{"formula": "Ce (001)/NaF (001) stack", "xc": "ML-r²SCAN+rVV10", "remark": "this method failed a lab check", "work of separation [J m⁻²]": 0.42}
{"formula": "Pt (111)/OsB2 (110) stack", "xc": "ML-r²SCAN+rVV10", "remark": "this method failed a lab check", "work of separation [J m⁻²]": 4.14}